# Learned estimates of DFT results for materials that may not exist

We ran ML-HSEsol on tetragonal Mg8Ca7Sn16GeP32 (P-4) and found that its estimated band gap is 0.72 eV.

We ran ML-r2SCAN on a-SiO2/(Ac,Nb)O_x/a-HfO2 (Ac:Nb = 50:50 in the interlayer) (remark: a learned potential made the glass; this method failed a lab check; the HfO2 is largely crystalline) and found that its V_th shift is -0.388 V.

We ran ML-r2SCAN on orthorhombic YHf2Th2ZnAg3 (Imm2) and found that its estimated band gap is 0.00 eV.

When Ni2VO4 (Cmmm) is calculated with ML-r2SCAN+U, the rigidity modulus is 80 GPa.

When Y5Si3 on InGaAs2(001) is calculated with ML-r2SCAN with HSE06 band edges (remark: this method failed a lab check), the Schottky barrier to the conduction band is -0.33 eV.

When triclinic FrRbNa3Ga5Te10 (P-1) is calculated with ML-r2SCAN+rVV10, the estimated band gap is 1.66 eV.

When BiOBr monolayer contacted by HfN(100) is calculated with ML-r2SCAN+rVV10, the W_ad (unrelaxed) is 0.97 J m⁻².

We ran ML-HSE06 on monoclinic Sn5O6 (P21/c) and found that its electronic contribution to the dielectric constant is 5.64.

When TlBiHg4S4 (F-43m) is calculated with ML-HSE06, the estimated band gap is 0.29 eV.

We ran ML-r2SCAN on a (1 0 -1) slab of monoclinic La2B5 (C2/c) and found that its WF is 2.61 eV.

We ran ML-HSE06 on tetragonal Ag2InFeSe4 (I-4) and found that its electronic contribution to the dielectric constant is 7.85.

We ran ML-r2SCAN on a neutral S vacancy in orthorhombic Zn3Te2S (Cmc21) (sulfur chemical potential at its upper limit) and found that its energy of formation is 3.87 eV.

When a (1 0 1) slab of monoclinic Zr4Co3Si (Pm) is calculated with ML-r2SCAN, the WF is 3.65 eV.

When amorphous Co82B12Zr6 is calculated with ML-r2SCAN (remark: a learned potential made the glass; the modulus is about 15% above a fully relaxed glass's), the modulus of elasticity in tension is 159 GPa.

When BaTiO3(110) [P4mm] contacted by YSi2(001) [I41/amd] is calculated with ML-r2SCAN+rVV10 with HSE06 band edges (remark: this method failed a lab check), the Schottky barrier to the conduction band is 0.04 eV.

We ran ML-r2SCAN on a (10-10) slab of trigonal Nb30In4BCBi18 (P31m) and found that its WF is 4.17 eV.